{"formula": "Tl3Au3SnS8", "sg": "#166", "xc": "ML-r2SCAN shifted to the HSE06 gap", "refractive index at 589 nm (E ⊥ c)": 3.20}
{"formula": "Gd2O2(SiN2)", "sg": "#164", "xc": "ML-r2SCAN shifted to the HSE06 gap", "refractive index at 589 nm (E ⊥ c)": 2.19}
{"formula": "NaDySe2", "sg": "#166", "xc": "ML-r2SCAN+rVV10 shifted to the HSE06 gap", "refractive index at 589 nm (E ⊥ c)": 2.57}
{"formula": "ScPaTi2O8", "sg": "#119", "xc": "ML-r2SCAN shifted to the HSE06 gap", "refractive index at 589 nm (E ⊥ c)": 2.24}
{"formula": "CsRb2CdBr5", "sg": "#140", "xc": "ML-r2SCAN+rVV10 shifted to the HSE06 gap", "refractive index at 589 nm (E ⊥ c)": 1.76}
{"formula": "SrAg2HgF12", "sg": "#148", "xc": "ML-r2SCAN shifted to the HSE06 gap", "refractive index at 589 nm (E ⊥ c)": 2.00}
{"formula": "K7Ta(SeO4)6", "sg": "#148", "xc": "ML-r2SCAN shifted to the HSE06 gap", "refractive index at 589 nm (E ⊥ c)": 1.66}
{"formula": "Rb3Al9O2S13", "sg": "#174", "xc": "ML-r2SCAN shifted to the HSE06 gap", "refractive index at 589 nm (E ⊥ c)": 1.99}